amorphous B69Pb31 oxide
functional: ML-r²SCAN+rVV10
remark: a learned potential made the glass
mass per unit volume: 4.9 g/cc

melt-quenched amorphous Si0.59Hf0.14Ge0.14Nb0.13O2.065
functional: ML-r²SCAN+rVV10
remark: a learned potential made the glass
mass per unit volume: 3.5 g/cc

melt-quenched amorphous Si0.79Ba0.12Mg0.09O1.79
functional: ML-r²SCAN+rVV10
remark: a learned potential made the glass
mass per unit volume: 2.8 g/cc

melt-quenched amorphous Ge31In29Se40
functional: ML-r²SCAN+rVV10
remark: a learned potential made the glass
mass per unit volume: 5.5 g/cc

melt-quenched amorphous B11Si83Ta6
functional: ML-DFT (r2SCAN)
remark: a learned potential made the glass
mass per unit volume: 4.5 g/cc

melt-quenched amorphous B26Co52N22
functional: ML-DFT (r2SCAN)
remark: a learned potential made the glass
mass per unit volume: 6.9 g/cc

melt-quenched amorphous Zn0.64W0.15Si0.14Ge0.07O1.51
functional: ML-r²SCAN+rVV10
remark: a learned potential made the glass
mass per unit volume: 5.3 g/cc

a-Pd10Ti47W43
functional: ML-DFT (r2SCAN)
remark: a learned potential made the glass
mass per unit volume: 11.4 g/cc

amorphous Al45Ba36Hf19 oxide
functional: ML-r²SCAN+rVV10
remark: a learned potential made the glass
mass per unit volume: 5.2 g/cc

melt-quenched amorphous Si0.43Ge0.29Nb0.28O2.14
functional: ML-r²SCAN+rVV10
remark: a learned potential made the glass
mass per unit volume: 3.2 g/cc

melt-quenched amorphous Hf0.51Al0.21Zr0.2Si0.08OxNy (N/(N+O) = 0.48)
functional: ML-r²SCAN+rVV10
remark: a learned potential made the glass
mass per unit volume: 7.5 g/cc

melt-quenched amorphous Zr0.37La0.34Hf0.29OxNy (N/(N+O) = 0.28)
functional: ML-r²SCAN+rVV10
remark: a learned potential made the glass
mass per unit volume: 6.9 g/cc